Machine-learning estimates, not calculations

ML-estimated r²SCAN+rVV10 predicts that tetragonal Mo5Si3(110)/cubic Ti3InN(110) has a work of separation of 4.11 J/m².
ML-estimated r²SCAN+rVV10 gives hexagonal Ti(10-10)/orthorhombic SiS2(010) (remark: this method failed a lab check: work of separation) a work of separation of 2.14 J/m².
ML-estimated r²SCAN+rVV10 gives P63/mmc InGaO3(11-20) on P-4m2 InGaP2(100) [zincblende (110)] a work of separation of 1.18 J/m².
ML-estimated r²SCAN+rVV10 predicts that cubic TmMg(110)/cubic Xe(110) (remark: this method failed a lab check: work of separation) has a work of separation of 0.42 J/m².
ML-estimated r²SCAN+rVV10 gives orthorhombic Zr2Se(100)/rhombohedral Bi2Se3(0001) (remark: this method failed a lab check: work of separation) a work of separation of 1.31 J/m².
ML-estimated r²SCAN+rVV10 predicts that orthorhombic BaAg2(011)/tetragonal CdZnTe2(100) [zincblende (110)] (remark: this method failed a lab check: work of separation) has a work of separation of 0.82 J/m².
ML-estimated r²SCAN+rVV10 gives rhombohedral NiS(11-20)/orthorhombic BaSiO3(001) (remark: this method failed a lab check: work of separation) a work of separation of 0.55 J/m².
ML-estimated r²SCAN+rVV10 predicts that orthorhombic Co2Si(001)/orthorhombic PtGe2(010) has a work of separation of 2.77 J/m².
ML-estimated r²SCAN+rVV10 gives cubic LaRu2(111)/cubic RbF(100) (remark: this method failed a lab check: work of separation) a work of separation of 0.56 J/m².
ML-estimated r²SCAN+rVV10 predicts that cubic BaNbO3(100)/cubic SrSe(100) (remark: this method failed a lab check: work of separation) has a work of separation of 0.76 J/m².
ML-estimated r²SCAN+rVV10 predicts that C2/m TaAs2(20-1) on Cmcm VB(111) has a work of separation of 2.69 J/m².
ML-estimated r²SCAN+rVV10 gives orthorhombic NaMgF3(010)/orthorhombic Ba3GeO(010) a work of separation of 0.85 J/m².